Machine-learning estimates, not calculations

| Formula | Symmetry | System | Functional | Binding energy for all-neutral constituents [eV] |
|---|---|---|---|---|
| monoclinic HfO2 | P21/c | one In atom in place of a host Hf atom immediately neighbouring a single B atom replacing Hf | ML-estimated HSE06 | 1.3 |